- Pb2TmSbO6 in C2/c: ML-r²SCAN and HSE06 total (electronic + ionic) dielectric constant 47
- amorphous 31.2Al2O3-28.8Nb2O5-40HfO2 (mol%): ML-r²SCAN+rVV10 (remark: a learned potential made the glass) E-modulus 118 GPa
- VCO4 in Pnma: ML-HSE06 clamped-ion dielectric permittivity ε(∞) 3.6
- Co2VHo2Ge in Pnma, orthorhombic: ML-r2SCAN shear modulus 46 GPa
- In0.375Ga0.625As0.5P0.5/ZnS0.625Se0.375 on Zn0.9375Cd0.0625S(001): ML-HSE06 + SOC (remark: this method failed a lab check) ΔEc (ZnS0.625Se0.375 relative to In0.375Ga0.625As0.5P0.5) 0.3 eV
- Cu2Mg2Ca3P4 in P-3m1, trigonal, Ca self-interstitial (Ca_i): ML-r²SCAN+rVV10 with HSE06 band edges (remark: further charges may be stable) (+1/0) CTL above the VBM 0.8 eV
- Zr3Ga3Al in C2/m: ML-r²SCAN+rVV10 bulk modulus B 124 GPa
- Mo3P on Ge(001): ML-r²SCAN with HSE06 band edges (remark: this method failed a lab check) n-type barrier height 0.6 eV